Surrogate-model predictions

ML-predicted HSE06 run on α-Al2O3 (R-3c), Sn on Al's site next to a vacancy of O finished: binding energy of the complex for Fermi energy at the valence band edge (positive means attraction) = -0.83 eV
surrogate HSE06 run on 2H-MoS2 (P63/mmc), P on Mo's site next to Si on Mo's site finished: binding energy of the complex for (P_{Mo}-Si_{Mo})[2-] formed from P_{Mo}[-] + Si_{Mo}[-] (positive means attraction) = -0.05 eV